Estimates, from a fitted model

# ML-estimated band gap [eV]; ML-estimated thermal conductivity [W/(m K)]
Tl4SrS3 (space group P4/ncc) is 1.52 0.76
strontium gadolinium tantalate is 4.66 2.50
Ni0.94Cu0.06O is 3.28 17.2
MnB4Te7 is 1.40 2.98
Zn0.93Hg0.07Se is 2.16 3.91
InAs0.06Sb0.94 is 0.16 7.2
MgNa2Sn2Te6 is 1.08 0.58
Ag2In2SnS6 is 1.71 0.86
TaP0.6As0.4O is 0.72 4.09
Si0.06Ge0.94O2 is 5.01 11.0
SrMg2AlN3 is 3.33 3.48
TlEu0.92Ba0.08GeS4 (space group P21) is 1.78 0.86
RbAu(ClO3)4 is 3.14 1.33
Sn0.05Pb0.95O2 is 1.62 9.7
Cs2Fe2Sb2O7 is 1.98 1.58
K0.3BaNa0.7SbSe3 is 1.76 0.55